ML estimates for materials that may not exist (not first-principles results):

La2RuAu3As4 (P-4m2) / ML-r2SCAN / stiffness coefficient c<sub>12</sub>: 86 GPa
RhCo<sub>2</sub> (Fd-3m) / ML-r2SCAN / interband imaginary permittivity ε″ at 1.5 eV: 33.3
Ag<sub>2</sub>Re<sub>4</sub>CaLi<sub>2</sub>O<sub>18</sub> (I-4) / an ML model of an independent-particle absorption spectrum (r2SCAN, shifted to HSE06's gap) / birefringence at 589 nm: 0.170
AlCuNa<sub>3</sub>Si<sub>2</sub>O<sub>8</sub> (P2<sub>1</sub>2<sub>1</sub>2) / ML-r2SCAN / band strength A of the most intense IR absorption: 1229 km/mol